Machine-learning estimates, not calculations

zincblende CdTe, phosphorus–calcium defect pair (P(Te)–Ca(Cd)) by surrogate HSE06 (remark: shallow levels aren't counted) → (+/-) level relative to the valence band maximum 0.21 eV
3C-SiC, zinc–germanium defect pair (Zn(C)–Ge(C)) by surrogate HSE06 → association energy (energy released on pairing) for Ge(C)[+] + Zn(C)[+] -> (Ge(C)–Zn(C))[2+] 0.52 eV
m-HfO₂, rhenium–beryllium defect pair (Re(Hf)–Be(Hf)) by surrogate HSE06 → association energy (energy released on pairing) for neutral defects 4.82 eV
SnO (P4/nmm), Hf migration by the interstitial mechanism, tetragonal, charge +4 by estimated r2SCAN → migration barrier 1.31 eV
theta-Al₂O₃, germanium–carbon defect pair (Ge(Al)–C(O)) by ML-predicted HSE06 → association energy (energy released on pairing) for C(O)[4+] + Ge(Al)[+] -> (C(O)–Ge(Al))[5+] -1.77 eV
cubic GaSb, nickel–iron defect pair (Ni(Ga)–Fe(Ga)) by ML-predicted HSE06 (remark: shallow levels aren't counted) → (-/2-) level relative to the valence band maximum 0.16 eV
bulk 2H-MoS₂ (P6₃/mmc), Hᵢ migration, -1 charge state by ML-predicted r2SCAN → migration barrier 0.72 eV
wurtzite BeO (P63mc), B on Be's site next to W on Be's site by ML-estimated HSE06 → association energy (energy released on pairing) for B(Be)[+] + W(Be)[+] -> (B(Be)–W(Be))[2+] -0.33 eV
zircon-type HfSiO₄, rhenium–carbon defect pair (Re(Hf)–C(O)) by ML-predicted HSE06 (remark: shallow levels aren't counted) → (4-/5-) level relative to the valence band maximum 7.1 eV
C (Fd-3m), interstitial Cu next to interstitial H by ML-predicted HSE06 → association energy (energy released on pairing) for Cuᵢ[0] + Hᵢ[0] -> (Cuᵢ–Hᵢ)[0] 2.52 eV
diamond cubic Si (Fd3̄m), chlorine–indium defect pair (Clᵢ–In(Si)) by estimated HSE06 → association energy (energy released on pairing) for neutral defects 1.66 eV
2H-WS2 (P63/mmc), F on S's site next to a vacancy of W by surrogate HSE06 → association energy (energy released on pairing) for neutral defects 2.48 eV
rhombohedral LaAlO₃ (R3̄c), Taᵢ migration, +2 charge state by ML-estimated r2SCAN → migration barrier 1.86 eV
A-type La₂O₃, silicon–magnesium defect pair (Si(La)–Mg(La)) by ML-estimated HSE06 → association energy (energy released on pairing) for Mg(La)[-] + Si(La)[+] -> (Mg(La)–Si(La))[0] 0.38 eV
wurtzite ZnO (P6₃mc), Seᵢ migration, +2 charge state by ML-predicted r2SCAN → migration barrier 0.8 eV
low quartz (SiO₂), sodium–rhenium defect pair (Naᵢ–Re(Si)) by ML-estimated HSE06 (remark: shallow levels aren't counted) → (3+/2+) level relative to the valence band maximum 1.3 eV